compound; symmetry; case; functional; remark; result
rhombohedral CeLi₈S₆; R-3, rhombohedral; (21-34)-oriented surface; ML-r2SCAN meta-GGA; -; E_surf 0.48 J/m²
a-Fe₆₆Ge₁₅Nb₁₉; -; -; ML-r2SCAN meta-GGA; a learned potential made the glass; ΔEf 0.05 eV atom⁻¹